# Surrogate-model predictions for materials that may not exist (not first-principles results)

Q: What does ML-r2SCAN+rVV10 give for an Ag(100)/Ag2GeS3(100) junction (remark: this method failed a lab check)?
A: The W_sep is 0.84 J/m^2.

Q: What does ML-r2SCAN+rVV10 give for a Sr(0001)/NiSi(001) junction (remark: this method failed a lab check)?
A: The W_sep is 2.34 J/m^2.

Q: What does ML-r2SCAN+rVV10 give for a CuTe(001)/bcc W(100) junction, coincidence cell 3 (remark: this method failed a lab check)?
A: The W_sep is 2.30 J/m^2.

Task: estimate the ML-r2SCAN+rVV10 result for an AuSn(10-11)/Cu2SiSe3(010) junction (remark: this method failed a lab check).
Answer: W_sep 0.91 J/m^2

Q: What does ML-r2SCAN+rVV10 give for Immm LiC(112) on P63/mmc V2AlC(10-10) (remark: this method failed a lab check)?
A: The W_sep is 1.21 J/m^2.

Q: What does ML-r2SCAN+rVV10 give for a PtCoO2(01-12)/Hf2Si(001) junction, coincidence cell 2 (remark: this method failed a lab check)?
A: The W_sep is 4.66 J/m^2.

Task: estimate the ML-r2SCAN+rVV10 result for a PdCoO2(01-12)/ZrSi2(021) junction (remark: this method failed a lab check).
Answer: W_sep 2.42 J/m^2

Q: What does ML-r2SCAN+rVV10 give for a BeO(11-20)/Ba2NF(0001) junction (remark: this method failed a lab check)?
A: The W_sep is 0.72 J/m^2.

Task: estimate the ML-r2SCAN+rVV10 result for Fm-3m NbN(100) on I-42d CuBS2(101) (remark: this method failed a lab check).
Answer: W_sep 1.30 J/m^2

Task: estimate the ML-r2SCAN+rVV10 result for Fm-3m Rh(111) on C2/c BiVO4(010) (remark: this method failed a lab check).
Answer: W_sep 1.42 J/m^2

Task: estimate the ML-r2SCAN+rVV10 result for a CsBr(110)/Ge(110) junction (remark: this method failed a lab check).
Answer: W_sep 0.30 J/m^2

Q: What does ML-r2SCAN+rVV10 give for a LiTl(100)/orthorhombic BaTiO3(010) junction (remark: this method failed a lab check)?
A: The W_sep is 1.37 J/m^2.

Q: What does ML-r2SCAN+rVV10 give for an YScO3(100)/YScO3(001) junction, coincidence cell 3 (remark: this method failed a lab check)?
A: The W_sep is 3.26 J/m^2.

Task: estimate the ML-r2SCAN+rVV10 result for a LaZn5(10-10)/4H SiC(0001)A junction (remark: this method failed a lab check).
Answer: W_sep 3.46 J/m^2

Q: What does ML-r2SCAN+rVV10 give for a KLaO2(0001)/RbDyO2(0001) junction (remark: this method failed a lab check)?
A: The W_sep is 1.19 J/m^2.

Task: estimate the ML-r2SCAN+rVV10 result for a PrScO3(001)/antiferroelectric orthorhombic PbHfO3(100) junction (remark: this method failed a lab check).
Answer: W_sep 1.04 J/m^2

Q: What does ML-r2SCAN+rVV10 give for a Pd2Si(10-10)/monoclinic ZrO2(110) junction (remark: this method failed a lab check)?
A: The W_sep is 1.55 J/m^2.

Task: estimate the ML-r2SCAN+rVV10 result for a ZnO(0001)B/rhombohedral MoO2(0001) junction (remark: this method failed a lab check).
Answer: W_sep 0.64 J/m^2

Q: What does ML-r2SCAN+rVV10 give for Im-3m Na(110) on Pnma Sr2Si(001) (remark: this method failed a lab check)?
A: The W_sep is 0.59 J/m^2.

Q: What does ML-r2SCAN+rVV10 give for Fm-3m Al(100) on Pm-3m HoTl(110), fit 2 (remark: this method failed a lab check)?
A: The W_sep is 1.91 J/m^2.

Q: What does ML-r2SCAN+rVV10 give for a TaN(10-11) (P-6m2)/Ba2ZrO4(001) junction (remark: this method failed a lab check)?
A: The W_sep is 1.99 J/m^2.

Task: estimate the ML-r2SCAN+rVV10 result for a Ge2ON2(010)/In4Sn3O12(001) junction (remark: this method failed a lab check).
Answer: W_sep 2.00 J/m^2

Q: What does ML-r2SCAN+rVV10 give for an YSi(010)/AgAlTe2(110) junction (remark: this method failed a lab check)?
A: The W_sep is 1.25 J/m^2.

Task: estimate the ML-r2SCAN+rVV10 result for a SrGd2O4(001)/Au(110) junction (remark: this method failed a lab check).
Answer: W_sep 1.17 J/m^2